Formula	Space group	System	Functional	Remark	Result
tetragonal Ti3IrSe6	I4/mmm, No. 139	-	ML-r2SCAN meta-GGA	-	bulk modulus K 81 GPa
monoclinic KBC2H6	P2_1, No. 4	-	ML-r²SCAN+rVV10	-	effective mass of holes 5.2 m₀
glassy Sb9Si11S80	-	-	ML-r²SCAN+D3	a learned potential made the glass	form. energy -0.19 eV atom⁻¹
Mo2O3(PO4)2	Fmm2	N on P's site, in the growth that favours it most	ML-r²SCAN with HSE06 band edges	further charges may be stable	defect formation energy with EF halfway between the VBM and CBM 4.55 eV
NbS on SiGe(110)	-	-	ML-r2SCAN meta-GGA	-	interface energy E_int 0.53 J m⁻²
interface between VNi2Ga and ZnS(110)	-	-	ML-r2SCAN meta-GGA	-	interface energy E_int 0.77 J m⁻²
film of B2 TbZn(110) on monoclinic InNbO4(110)	-	-	ML-r²SCAN+rVV10 with HSE06 band edges	this method failed a lab check; 4f levels left out	electron injection barrier 0.56 eV
hexagonal AcSiO3F	P-62c, No. 190	at T = 300 K	ML-r2SCAN meta-GGA	-	κ_lat without phonon-isotope scattering 2.21 W/m-K
NiZrGe	P4/nmm	(001) surface	ML-DFT (PBEsol)	-	workfunction 3.40 eV
Mn2AlB	P-6m2	-	ML-r2SCAN meta-GGA	-	heat of formation -0.24 eV atom⁻¹
glassy As60Se20Te20	-	-	ML-r²SCAN+rVV10	a learned potential made the glass	energy of formation from the elements 0.08 eV atom⁻¹
rhombohedral ZnGaAsO	R3m, No. 160	(11-20)-oriented surface	ML-RPBE	-	E_ads(H) from RPBE 0.14 eV
Ca3In2WO9	Immm	-	ML-r2SCAN meta-GGA	-	static k value 29.3
trigonal Ba2RhSn6	P-3m1, No. 164	-	ML-r²SCAN+rVV10	-	heat of formation -0.52 eV atom⁻¹
orthorhombic Mg3(PO4)2	Cmce, No. 64	-	ML-r²SCANh	-	electronic contribution to the dielectric constant 2.57
tetragonal PrLaAl	I4/mmm, No. 139	(114)-oriented surface	ML-r2SCAN meta-GGA	-	workfunction 3.03 eV
melt-quenched amorphous Fe60Co32Si8	-	-	ML-r2SCAN meta-GGA	a learned potential made the glass	mass density 7.76 g/cm³
Fm-3m Mg2Sn(111) on I4/mmm Cs2HgO2(001)	-	-	ML-r²SCAN+rVV10 with HSE06 band edges	-	valence band lineup (film measured from the substrate) 3.01 eV
CaNi7Se8	F-43m	Ni migration by the vacancy mechanism, charge: 2, path: the easiest	ML-HSE06 on a learned potential's paths	-	activation barrier for hopping 0.75 eV
cubic SiC2N4(110) on trigonal CaCd2P2(10-11)	-	-	ML-r²SCAN+rVV10 with HSE06 band edges	-	valence band lineup (film measured from the substrate) -2.61 eV
monoclinic Ba24Yb3Pt4Au9	C2, No. 5	-	ML-HSE06 hybrid DFT	-	predicted band gap 0.00 eV
trigonal Ca4GeBi2O9	P-3m1, No. 164	(0001)-oriented surface	ML-r2SCAN meta-GGA	-	specific surface energy 0.31 J m⁻²
tetragonal NaRaHfSbO6	P4_2/mmc, No. 131	-	ML-HSE06 hybrid DFT	-	static k value 24.1
glassy 96.9SiO2–3.1Ta2O5 (mol%)	-	-	ML-r²SCAN+rVV10	a learned potential made the glass	energy of formation from the elements -2.99 eV atom⁻¹